Estimated by a model fitted to DFT

The (Co(i)–I(O)) defect complex in m-HfO2 was studied in ML-DFT-HSE06, where its E_bind (energy released on pairing) for I(O)^{+} + Co(i)^{+} -> (I(O)–Co(i))^{2+} equals 0.08 eV.

Sr migration by the vacancy mechanism in SiC (P63mc) (4H, on Si's site, paired with a vacancy of Si, charge +2) was studied in ML-predicted DFT-r2SCAN, where its migration barrier equals 4.74 eV.